Surrogate-model predictions

[estimated r²SCAN+rVV10] Cu₃Al(021) (Pmmn)/YSF(0001) (P6₃/mmc) junction (remark: this method failed a lab check: work of separation): work of separation = 0.7 J/m²
[estimated r²SCAN+rVV10] Co(10-10) (P6₃/mmc)/ScPt₃(100) (Pm-3m) junction: work of separation = 3.8 J/m²
[estimated r²SCAN+rVV10] TaO₂(100) (P4₂/mnm)/SmRh(110) (Pm-3m) junction: work of separation = 1.9 J/m²
[estimated r²SCAN+rVV10] Pnnm RuP2(001) on R-3c Fe2O3(0001): work of separation = 1.7 J/m²
[estimated r²SCAN+rVV10] ZnGa₂Se₄(100) (I-4)/Bi₂SiO₅(100) (Cmc2₁) junction: work of separation = 0.8 J/m²
[estimated r²SCAN+rVV10] Ir(111) (Fm-3m)/Al₅C₃N(0001) (P6₃/mmc) junction (remark: this method failed a lab check: work of separation): work of separation = 2.4 J/m²
[estimated r²SCAN+rVV10] PbSb₂O₆(11-20) (P-31m)/HfO₂(111) (Fm-3m) junction: work of separation = 1.8 J/m²
[estimated r²SCAN+rVV10] ScAl₃(100) (Pm-3m)/Pd₁₃Te₃(100) (Fd-3m) junction: work of separation = 4.3 J/m²
[estimated r²SCAN+rVV10] Ir(001) bonded to ζ-Fe2N-type Mo₂C(101) (remark: this method has passed no lab check, and failed one on pairs that react): work of separation = 5.1 J/m²
[estimated r²SCAN+rVV10] MoP(10-11) (P-6m2)/Sn(100) (I4₁/amd) junction: work of separation = 2.2 J/m²
[estimated r²SCAN+rVV10] YAg(110) (Pm-3m)/TiSi₂(021) (Cmcm) junction: work of separation = 2.8 J/m²
[estimated r²SCAN+rVV10] Ba₃SnO(110) (Pm-3m)/SrGa₄O₇(001) (C2/c) junction (remark: this method failed a lab check: work of separation): work of separation = 1.2 J/m²